* Au6Ca2Ba (space group Immm, no. 71): ML-r2SCAN unscreened Drude plasma energy 3.99 eV